Estimates, from a fitted model

Columns: ML-estimated total thermal conductivity [W/(m K)]; ML-estimated Young's modulus [GPa]; ML-estimated volume per atom [Å³]; ML-estimated shear modulus G [gigapascals]; ML-estimated Debye temperature θ_D [K]
CdSb$_{2}$MoW$_{2}$S$_{10}$, 1.33 55 22.0 22.4 236
Hg$_{0.4}$Zn$_{0.6}$Se (#216), 1.15 58 24.8 21.9 201
SnIr$_{2}$O$_{5}$ (#10), 12.3 192 11.51 73 361
Cu2S4Si, 1.87 59 18.41 22.2 304
Y2AlAgSe5, 0.86 66 24.4 25.4 229
CdSnSb$_{2}$, 3.41 48.3 33.9 18.5 197
K$_{11}$Ga$_{6}$Bi$_{9}$, 1.10 25.7 35.6 10.1 145
C2/m FeI3, 1.09 19.8 35.6 7.6 118
Cr$_{2}$InAg$_{5}$Se$_{7}$, 0.300 42.3 22.9 15.7 160
P1 Zn4In6S13, 2.98 55 22.8 20.7 254
CsTa6PbCl17.46Br0.54, 1.30 35.3 24.6 13.6 167
Y$_{6}$ScN$_{3}$O$_{6}$, 3.06 217 13.98 85 519
TbCuSeO, 2.04 98 16.57 39.1 276
Ca$_{2}$ZnP$_{2}$, 3.09 93 22.4 37.9 401
Zn3Bi2O6, 1.82 85 14.49 32.2 282
ZrCoAs, 7.8 237 15.17 93 440
scandium tribromide, 1.70 25.9 30.5 10.0 165
chlorine(V) fluoride, 1.09 13.1 14.99 5.1 184
Nd$_{4}$ScSbTe$_{9}$, 0.68 70 30.3 27.7 206
K$_{3}$NdSb$_{2}$ (#164), 1.10 30.4 37.6 12.0 179
Zn$_{2}$Sn, 51 66 20.9 25.6 250
Y$_{0.99}$Sc$_{0.01}$PO$_{4}$, 9.8 165 11.93 65 570
Mn$_{0.3}$Co$_{0.7}$ZnS$_{2}$, 2.94 76 19.27 28.0 313
CdAg$_{2}$S$_{2}$, 0.57 49.5 20.1 18.4 189
IrBi3, 2.33 84 27.7 31.5 152
Sb3Pt, 5.4 122 25.2 47.3 243
Zr$_{0.82}$Y$_{0.18}$O$_{1.926}$, 2.06 220 11.97 84 550
Na2Sb3F11, 1.02 28.6 15.94 11.4 221
Tl$_{9}$BiS$_{6}$, 0.419 26.7 27.7 10.3 117
Sr$_{0.8}$Ca$_{1.2}$RuO$_{4}$, 2.74 144 13.05 53 418
NaAgTe, 0.61 33.2 25.6 12.9 172
CsMgBi, 1.97 28.4 37.7 11.9 158